Surrogate-model predictions

Pm-3m MgPd(110) on Imm2 Cu2SnTe3(121); ML-predicted r2SCAN+rVV10; work of separation W_sep: 1.4 J/m2
Fm-3m Li2O(111) on F-43m InP(111)A; ML-predicted r2SCAN+rVV10; work of separation W_sep: 0.43 J/m2
Mo(110) on Sn-ended Zr2SnC(0001) (211 MAX structure); ML-predicted r2SCAN+rVV10 (remark: this method has passed no lab check, and failed one on pairs that react); work of separation W_sep: 3.62 J/m2
Cr2AlC(0001) [P6_3/mmc]/Na2Te(111) [Fm-3m] junction; ML-predicted r2SCAN+rVV10 (remark: this method failed a lab check: work of separation); work of separation W_sep: 0.59 J/m2
CoGa3(001) [P4_2/mnm]/NdOCl(001) [P4/nmm] junction; ML-predicted r2SCAN+rVV10 (remark: this method failed a lab check: work of separation); work of separation W_sep: 0.45 J/m2
Pm-3m LaMg(110) on P-3m1 Ta2C(0001); ML-predicted r2SCAN+rVV10; work of separation W_sep: 2.91 J/m2
Si(110) [Fd-3m]/RuS2(100) [Pa-3] junction; ML-predicted r2SCAN+rVV10; work of separation W_sep: 2.1 J/m2
TmAu(110) [Pm-3m]/PdCoO2(01-15) [R-3m] junction; ML-predicted r2SCAN+rVV10; work of separation W_sep: 3.62 J/m2
HgIn(01-12) [R-3m]/BaSnF6(01-12) [R-3] junction; ML-predicted r2SCAN+rVV10 (remark: this method failed a lab check: work of separation); work of separation W_sep: 0.45 J/m2
LaRu2(100) [Fd-3m]/ThRh3(110) [Pm-3m] junction; ML-predicted r2SCAN+rVV10; work of separation W_sep: 3.86 J/m2
Ti3B4(001) [Immm]/CaNb2O4(010) [Pbcm] junction; ML-predicted r2SCAN+rVV10 (remark: this method failed a lab check: work of separation); work of separation W_sep: 0.73 J/m2
Ia-3 Gd2O3(110) on Pbcn Rh2O3(010); ML-predicted r2SCAN+rVV10; work of separation W_sep: 2.07 J/m2
NbGe2(10-10) [P6_222]/HfRu(100) [Pm-3m] junction; ML-predicted r2SCAN+rVV10; work of separation W_sep: 4.09 J/m2
P63/mmc Be(10-10) on P4/mmm TiAl(101); ML-predicted r2SCAN+rVV10; work of separation W_sep: 3.41 J/m2
P63/mmc Ta2GaC(0001) on R-3m CuInO2(11-20); ML-predicted r2SCAN+rVV10 (remark: this method failed a lab check: work of separation); work of separation W_sep: 3.24 J/m2
HfTe2(0001) [P-3m1]/CuAlO2(01-12) [R-3m] junction; ML-predicted r2SCAN+rVV10 (remark: this method failed a lab check: work of separation); work of separation W_sep: 0.4 J/m2